Rough figures, taken from calculations and perturbed at random

Calculations on Zn at a substitutional site adjacent to the Li interstitial ($\mathrm{Zn_{Si}}$–$\mathrm{Li_{i}}$) in diamond cubic Si (space group Fd$\bar{3}$m, no. 227) with approximate hybrid DFT (HSE06) yield a binding energy (positive if they attract) (Zn_Si(-1) + Li_i(+1) → Zn_Si–Li_i(0)) of 0.63 eV.

With approximate hybrid DFT (HSE06), we obtain for substitutional Sn on the Hf site adjacent to substitutional Y on the Hf site ($\mathrm{Sn_{Hf}}$–$\mathrm{Y_{Hf}}$) in monoclinic HfO$_{2}$ (space group P2$_{1}$/c, no. 14) a binding energy (positive if they attract) (between neutral defects) of 0.23 eV.

Calculations on substitutional C on the O site adjacent to substitutional Mg on the Al site ($\mathrm{C_{O}}$–$\mathrm{Mg_{Al}}$) in α-Al$_{2}$O$_{3}$ (space group R$\bar{3}$c, no. 167) with approximate hybrid DFT (HSE06) yield a binding energy (positive if they attract) (C_O(-1) + Mg_Al(-1) → C_O–Mg_Al(-2)) of -1.1 eV.

With approximate hybrid DFT (HSE06), we obtain for substitutional C on the N site adjacent to interstitial Ga ($\mathrm{C_{N}}$–$\mathrm{Ga_{i}}$) in wurtzite GaN a transition level above valence band (+2/0) of 3.11 eV.

Calculations on a vacancy of C next to a vacancy of C in 4H-SiC (space group P63mc) with approximate hybrid DFT (HSE06) yield a transition level above valence band (+3/+2) of 0.03 eV.

With approximate hybrid DFT (HSE06), we obtain for substitutional Ca on the Ga site adjacent to a Ga vacancy ($\mathrm{Ca_{Ga}}$–$\mathrm{V_{Ga}}$) in β-Ga$_{2}$O$_{3}$ (remark: Ca_Ga–v_Ga(+3) can rearrange into a lower defect; the host may rearrange around Ca_Ga–v_Ga(+3); Ca_Ga–v_Ga can rearrange into a lower defect; v_Ga(+2) can rearrange into a lower defect; the host may rearrange around v_Ga(+2); v_Ga can rearrange into a lower defect) a binding energy (positive if they attract) (Ca_Ga(+1) + v_Ga(+2) → Ca_Ga–v_Ga(+3)) of 1.26 eV.